Rough figures, taken from calculations and perturbed at random.

Approximate r2SCAN predicts the activation energy of diffusion for diffusion of the Mo_Ta-Vac_Ta complex in bcc tantalum to be about 4.2 eV.
The value we adopt for the approximate r2SCAN+rVV10 with HSE06 band edges valence offset (film less substrate) of Fm-3m HfO2(110) on Pbcn Rh2O3(001) is -1.05 eV.
At the approximate r2SCAN level, the migration barrier (in all three dimensions) for diffusion of the Co_Au-Vac_Au complex in Au (gold) is about 1.1 eV.
In the case of the ZrSeS/MoₓW₁₋ₓSe₂ (x = 0.5) vdW heterojunction (remark: this method failed a lab check: barrier for holes), the hole barrier from the lower sheet into the upper from approximate r2SCAN+rVV10 with HSE06 band edges is about 0.42 eV.
Question: For the In₀.₁₈₇₅Al₀.₇₅Ga₀.₀₆₂₅N/AlₓGa₁₋ₓN (x = 0.3125) heterojunction, strained to In₀.₀₆₂₅Al₀.₉₃₇₅N (0001), what is the electron barrier from the first layer into the second in approximate HSE06 with spin–orbit coupling? Answer: about 0.03 eV.
Q: What is the approximate HSE06 binding energy (positive if they attract) (between neutral defects) for C_O–Ca_Al in alpha-alumina (R3̄c)? A: 2.77 eV.
At the approximate r2SCAN+rVV10 with HSE06 band edges level, the valence offset (film less substrate) for Cmc2₁ Si₂N₂O(110) grown on F4̄3m SiC(110) is about -0.90 eV.
Going by approximate r2SCAN (VASP, unrelaxed), the shift of the electron barrier for the In-doped a-Ti₀.₅₀(Si,Ge)0.50/Si₀.₅Ge₀.₅ contact stack (wide sample 3, dopant occupying Ge site 17 in the film, next to 5 Ti, 1 Ge and 3 Si) should be -0.21 eV.
